Rough figures, taken from calculations and perturbed at random.

Approximate HSE06 with spin–orbit coupling valence-band offset (In0.375Al0.625As0.25Sb0.75 minus Al0.9375Ga0.0625Sb) for the junction between In0.375Al0.625As0.25Sb0.75 and Ga0.0625Al0.9375Sb, strained to GaSb (110): about -0.02 eV.
Next is the junction between Al0.3125Ga0.6875As0.625P0.375 and AlP0.75As0.25, strained to AlAs0.25P0.75 (001), where approximate HSE06 with spin–orbit coupling puts the valence-band offset (Al0.3125Ga0.6875As0.625P0.375 minus AlAs0.25P0.75) at 0.78 eV.
With approximate HSE06 with spin–orbit coupling, the valence-band offset (Hg0.625Zn0.375Se0.125Te0.875 minus Hg0.625Cd0.375S0.375Te0.625) for Hg0.625Zn0.375Se0.125Te0.875/Hg0.625Cd0.375S0.375Te0.625 on Zn0.4375Cd0.5625Te(001) is 0.06 eV.
The valence-band offset (CaHf0.75Sn0.25O3 minus LaScO3) obtained with approximate dielectric-dependent hybrid with spin–orbit coupling for the junction between CaSn0.25Hf0.75O3 and LaScO3, strained to CaHf0.75Sn0.25O3 (001) is -0.60 eV.
If approximate HSE06 with spin–orbit coupling is used for the junction between Zn0.875Mg0.125S0.375Se0.625 and Ge, strained to MgS0.8125Se0.1875 (110), the resulting valence-band offset (Zn0.875Mg0.125S0.375Se0.625 minus Ge) is about -1.88 eV.
For the junction between GaAs and AlAs0.625P0.0625Sb0.3125, strained to GaAs (001), we find the approximate HSE06 with spin–orbit coupling valence-band offset (GaAs minus AlAs0.625P0.0625Sb0.3125) to be about 0.1 eV.
The short answer is that the approximate HSE06 with spin–orbit coupling valence-band offset (In0.1875Al0.0625Ga0.75As minus In0.1875Al0.8125As) for the junction between In0.1875Al0.0625Ga0.75As and Al0.8125In0.1875As, strained to GaAs0.8125Sb0.1875 (001) is 0.38 eV.
Approximate HSE06 with spin–orbit coupling puts the valence-band offset (Hg0.0625Zn0.9375Se minus Zn0.375Cd0.625S) for Hg0.0625Zn0.9375Se/Zn0.375Cd0.625S on GaAs(001) at 0.86 eV.
Applied to the junction between CdTe and Mg0.8125Hg0.1875Te, strained to CdTe (001), approximate HSE06 with spin–orbit coupling gives the valence-band offset (CdTe minus Hg0.1875Mg0.8125Te) as about 0.5 eV.
Note on the junction between In0.3125Al0.6875As0.25Sb0.75 and GaSb, strained to GaSb (001): valence-band offset (In0.3125Al0.6875As0.25Sb0.75 minus GaSb) with approximate HSE06 with spin–orbit coupling is about -0.45 eV.
Within the approximate HSE06 with spin–orbit coupling approximation, the valence-band offset (CdTe minus Hg0.5Mg0.5Se0.4375Te0.5625) for the junction between CdTe and Hg0.5Mg0.5Se0.4375Te0.5625, strained to CdTe (001) takes the value 0.16 eV.
For the junction between AlSb0.75As0.25 and In0.375Al0.625As0.5625Sb0.4375, strained to AlAs0.25Sb0.75 (001), the approximate HSE06 with spin–orbit coupling valence-band offset (AlAs0.25Sb0.75 minus In0.375Al0.625As0.5625Sb0.4375) is 0.10 eV.
Applied to the junction between Al0.0625Ga0.9375As0.9375Sb0.0625 and AlSb0.125As0.875, strained to GaAs (001), approximate HSE06 with spin–orbit coupling gives the valence-band offset (Al0.0625Ga0.9375As0.9375Sb0.0625 minus AlAs0.875Sb0.125) as 0.24 eV.
Q: What is the approximate HSE06 with spin–orbit coupling valence-band offset (AlAs0.875Sb0.125 minus In0.125Al0.875As) for the junction between AlSb0.125As0.875 and Al0.875In0.125As, strained to GaP0.5625Sb0.4375 (001)? A: 0.24 eV.
What does approximate HSE06 with spin–orbit coupling give for the valence-band offset (In0.875Al0.125As minus In0.1875Ga0.8125As0.5625Sb0.4375) of In0.875Al0.125As/In0.1875Ga0.8125As0.5625Sb0.4375 on InP(001)? about -0.3 eV.
The approximate HSE06 with spin–orbit coupling result for the valence-band offset (In0.75Ga0.25As0.875P0.125 minus In0.25Al0.0625Ga0.6875As) of the junction between In0.75Ga0.25As0.875P0.125 and In0.25Al0.0625Ga0.6875As, strained to InP (001) is 0.01 eV.
The table lists the approximate HSE06 with spin–orbit coupling valence-band offset (Si0.1875Ge0.78125Sn0.03125 minus Ge) for the junction between Si0.1875Ge0.78125Sn0.03125 and Ge, strained to Ge (001) as 0.07 eV.
System: KTaO3/SrZr0.75Ge0.25O3 on SrZr0.75Ge0.25O3(001); functional: approximate dielectric-dependent hybrid with spin–orbit coupling; valence-band offset (KTaO3 minus SrZr0.75Ge0.25O3): about 0.30 eV.
